ML estimates for materials that may not exist.

ML-DFT (r2SCAN) run on Ni₂InAlO₅ (space group C2) finished: vibrational free energy (50 K) = 70 meV/atom
ML-DFT (r2SCAN) run on Nd₂O₃ (space group R-3c) finished: vibrational free energy (50 K) = 50 meV/atom
ML-r2SCAN+rVV10 run on Cs₃BiSe₃ (space group P2₁3) finished: vibrational free energy (50 K) = 12 meV/atom
ML-DFT (r2SCAN) run on CdCN₂ (space group I-42d) finished: vibrational free energy (50 K) = 97 meV/atom
ML-r2SCAN+rVV10 run on C₁₇H₁₆N₂O₄ (space group P-1) finished: vibrational free energy (50 K) = 208 meV/atom
ML-DFT (r2SCAN) run on Sr₂CaZn₁₂O₁₅ (space group P1) finished: vibrational free energy (50 K) = 56 meV/atom
ML-DFT (r2SCAN) run on NaUO2(BO3) (space group P21/c) finished: vibrational free energy (50 K) = 80 meV/atom
ML-DFT (r2SCAN) run on Mn₄Sn₃RuW₄O₂₄ (space group Cm) finished: vibrational free energy (50 K) = 68 meV/atom
ML-DFT (r2SCAN) run on Sr₂Sc₂(B₂O₅)(BO₃)₂ (space group P-1) finished: vibrational free energy (50 K) = 96 meV/atom
ML-DFT (r2SCAN) run on LaNaO₃ (space group Pbcm) finished: vibrational free energy (50 K) = 51 meV/atom
ML-DFT (r2SCAN) run on Rh2CuAl (space group Fm-3m) finished: vibrational free energy (50 K) = 38 meV/atom
ML-r2SCAN+rVV10 run on Co₂TcTe₄ (space group P3m1) finished: vibrational free energy (50 K) = 27 meV/atom
ML-DFT (r2SCAN) run on CaB₄O₇ (space group Cm) finished: vibrational free energy (50 K) = 123 meV/atom
ML-r2SCAN+rVV10 run on BePdS2 (space group Cmcm) finished: vibrational free energy (50 K) = 56 meV/atom
ML-DFT (r2SCAN) run on Zn₂Si₂NP₃ (space group C2) finished: vibrational free energy (50 K) = 62 meV/atom
ML-DFT (r2SCAN) run on Lu2Sn3Bi6O14F8 (space group C2) finished: vibrational free energy (50 K) = 52 meV/atom